# Surrogate-model predictions

Task: estimate the ML-HSE06 result for K5H4Cl (space group Immm).
Answer: predicted band gap 4.62 eV